Machine-learning estimates, not calculations

| Compound | Space group | Case | Functional | Result |
|---|---|---|---|---|
| 3C-SiC | F-43m | In atom occupying a C site paired with Li on the C site | ML-estimated HSE06 | stabilization energy of the pair in In_C(+1) + Li_C(+1) → In_C–Li_C(+2) 1.81 eV |
| α-Al2O3 | - | Ba interstitial [+2] | surrogate r2SCAN | hopping barrier for long-range diffusion 3.37 eV |
| HfO2 | Pca21 | single Lu atom replacing Hf adjacent to B occupying one Hf site | estimated HSE06 | binding energy (positive if they attract) (Fermi level at the conduction band's bottom) -0.19 eV |
| bulk 2H-MoS2 | - | substitutional phosphorus on the molybdenum sublattice next to substitutional tellurium on the sulfur sublattice | surrogate HSE06 | pair binding energy at total charge 0 0.33 eV |